{"compound": "Ru (0001) deposited on CdF₂ (111) (fluorite type)", "method": "ML-r2SCAN+rVV10", "remark": "this method failed a lab check", "work of separation (WoS) [J/m2]": 1.03}
{"compound": "In (101) deposited on CdF₂ (111) (fluorite type)", "method": "ML-r2SCAN+rVV10", "remark": "this method failed a lab check", "work of separation (WoS) [J/m2]": 0.53}
{"compound": "Y (0001) deposited on Ta-terminated Ta₂N (101̄1) (ε-Fe2N type)", "method": "ML-r2SCAN+rVV10", "remark": "this method failed a lab check", "work of separation (WoS) [J/m2]": 3.53}
{"compound": "Os(0001) on Ti-ended Ti2SC(0001) (211 MAX structure)", "method": "ML-r2SCAN+rVV10", "remark": "this method failed a lab check", "work of separation (WoS) [J/m2]": 5.69}
{"compound": "RuAl (110) deposited on VB (101) (CrB type)", "method": "ML-r2SCAN+rVV10", "remark": "this method failed a lab check", "work of separation (WoS) [J/m2]": 4.45}
{"compound": "Sn (100) deposited on MgSiN₂ (100) (β-NaFeO2 type)", "method": "ML-r2SCAN+rVV10", "remark": "this method failed a lab check", "work of separation (WoS) [J/m2]": 1.25}
{"compound": "Ti (0001) deposited on SiO₂ (100) (rutile structure)", "method": "ML-r2SCAN+rVV10", "remark": "this method failed a lab check", "work of separation (WoS) [J/m2]": 1.82}
{"compound": "CuAu (101) deposited on LiYF₄ (101) (scheelite type)", "method": "ML-r2SCAN+rVV10", "remark": "this method failed a lab check", "work of separation (WoS) [J/m2]": 0.42}
{"compound": "La (111) deposited on VC (001) (rock salt type)", "method": "ML-r2SCAN+rVV10", "remark": "this method failed a lab check", "work of separation (WoS) [J/m2]": 2.59}
{"compound": "NiAl (110) deposited on SrMoO₄ (112) (scheelite type)", "method": "ML-r2SCAN+rVV10", "remark": "this method failed a lab check", "work of separation (WoS) [J/m2]": 0.71}
{"compound": "Pt (001) deposited on V-terminated V₂AlC (0001) (211 MAX type)", "method": "ML-r2SCAN+rVV10", "remark": "this method failed a lab check", "work of separation (WoS) [J/m2]": 6.34}
{"compound": "Pd (111) deposited on V₂O₅ (001) (shcherbinaite type)", "method": "ML-r2SCAN+rVV10", "remark": "this method failed a lab check", "work of separation (WoS) [J/m2]": 0.76}